Task: estimate the ML-r2SCAN with HSE06 band edges result for a fluorine dopant on an oxygen site (FO) in lutetium orthophosphate [I4_1/amd, No. 141] (in the growth limit that most favours this defect) (remark: further charges may be stable).
Answer: midgap formation energy 1.5 eV

Task: estimate the ML-r2SCAN+rVV10 result for amorphous Nb0.67In0.22Ga0.11O2.17 (remark: a learned potential made the glass).
Answer: ρ 4.9 g/cm^3

Task: estimate the ML-r²SCAN result for the (110) surface of Pt2HfGe [Fm-3m, No. 225].
Answer: r²SCAN adsorption energy of NH3 -1.2 eV

Task: estimate the ML-G0W0 with spin-orbit coupling result for TiAlV [F-43m, No. 216].
Answer: estimated bandgap energy 0.3 eV

Task: estimate the ML-r2SCAN+rVV10 result for amorphous Se0.51Sb0.43Ge0.06 (remark: a learned potential made the glass).
Answer: modulus of elasticity in tension 21 GPa

Task: estimate the ML-r²SCAN result for C49H26 [P1].
Answer: estimated bandgap energy 1.5 eV

Q: What does ML-r2SCAN+rVV10 with HSE06 band edges give for a silicon vacancy (VSi) in Tl2SiS3 [P-1, No. 2] (in the growth limit that most favours this defect) (remark: further charges may be stable)?
A: The midgap formation energy is 0.6 eV.

Task: estimate the ML-r2SCAN+rVV10 result for SnGeAs2 [R3m].
Answer: bulk modulus B 34 GPa

Task: estimate the ML-r2SCAN+rVV10 with HSE06 band edges result for the Y2Si2O7(111) (thortveitite type)–Au(111) interface.
Answer: n-SBH 3.4 eV

Task: estimate the ML-r²SCAN result for RbLiBeCdO3 [P2_1, No. 4].
Answer: enthalpy of formation -1.9 eV per atom

Q: What does ML-GGA-PBEsol give for the (023) surface of Na5La2Rh [Cmcm]?
A: The work function Φ is 2.7 eV.

Q: What does ML-r2SCAN+rVV10 give for amorphous Zn0.71Hf0.18Sn0.11O1.29 (remark: a learned potential made the glass)?
A: The modulus of elasticity in tension is 108 GPa.

Q: What does ML-r2SCAN+rVV10 with HSE06 band edges give for an AuIn2(111) contact to ML BiOBr (remark: this method failed a lab check)?
A: The n-SBH is -0.4 eV.

Task: estimate the ML-r²SCAN result for Hf2TcIr [Fm-3m, No. 225].
Answer: estimated bandgap energy 0.0 eV

Q: What does ML-r2SCAN+rVV10 give for CsNaPdTe2 [Imm2] (at 300 K)?
A: The lattice thermal conductivity κ_pure of isotopically pure material is 1.3 W/m·K.

Task: estimate the ML-HSE result for LaZn3As3 [R-3, No. 148].
Answer: estimated bandgap energy 1.1 eV

Q: What does ML-r²SCAN give for an isolated Ga impurity in ruthenium metal [P6_3/mmc, No. 194]?
A: The enthalpy of dissolution of the solute from its elemental form is -0.1 eV.

Task: estimate the ML-r²SCAN result for YOAl3 [Pnma, No. 62].
Answer: enthalpy of formation -1.3 eV per atom

Task: estimate the ML-r2SCAN+U result for the (001) surface of manganese uranate [P2_1/c, No. 14] (from the bulk band edges).
Answer: VBM depth below vacuum 5.5 eV

Q: What does ML-r²SCAN give for Ta4Ru5Pt [C2/m]?
A: The shear modulus G is 111 GPa.

Task: estimate the ML-r²SCAN result for amorphous silicon tantalum oxynitride (Si0.93Ta0.07O1.039N0.664) (remark: a learned potential made the glass).
Answer: low-frequency dielectric constant 6.3

Task: estimate the ML-r2SCAN+rVV10 with HSE06 band edges result for hexagonal AuSn(10-10) deposited on spinel Mg2GeO4(110) (remark: this method failed a lab check).
Answer: n-SBH 1.7 eV

Q: What does ML-DD-RSH-CAM give for N on O's site in Sr3MgNb2O9 [P-3m1] (remark: further charges may be stable)?
A: The (0/−) acceptor level above the valence band is 2.6 eV.

Q: What does ML-HSE06 with spin–orbit coupling give for the Al0.1875Ga0.8125As0.25P0.75/GaAs0.5625Sb0.4375 interface on GaAs(001) (remark: this method failed a lab check)?
A: The valence band offset of Al0.1875Ga0.8125As0.25P0.75 with respect to GaAs0.5625Sb0.4375 is -0.9 eV.

Q: What does ML-r²SCAN give for the (001) surface of Cd4TeSe3 [I-42m, No. 121]?
A: The surface formation energy is 0.4 J/m2.

Task: estimate the ML-HSE06 with spin–orbit coupling result for the In0.625Al0.375As0.3125P0.6875/AlAs interface on GaAs(001) (remark: this method failed a lab check).
Answer: valence band offset of In0.625Al0.375As0.3125P0.6875 with respect to AlAs 0.2 eV

Task: estimate the ML-r²SCAN result for amorphous silicon aluminum strontium zirconium oxynitride (Si0.33Al0.25Sr0.23Zr0.19O0.755N0.593) (remark: a learned potential made the glass).
Answer: low-frequency dielectric constant 12

Task: estimate the ML-r2SCAN+rVV10 result for the (010) surface of C3H12NNaO8P2 [P-1, No. 2].
Answer: surface formation energy 0.3 J/m2

Task: estimate the ML-r²SCAN result for ScHfIn [I4mm, No. 107] (remark: without LO-TO splitting).
Answer: highest-frequency Γ mode without LO–TO splitting 202 1/cm

Q: What does ML-r2SCAN+D3 give for amorphous Se0.77Sb0.17As0.06 (remark: a learned potential made the glass)?
A: The formation energy is 0.0 eV per atom.

Task: estimate the ML-r²SCAN result for AcFe4Y [Pmma, No. 51].
Answer: enthalpy of formation 0.1 eV per atom

Q: What does ML-r²SCAN give for the Al host with Sc solute at T = 450 K?
A: The grain-boundary segregation free energy ΔG_seg is -0.4 eV.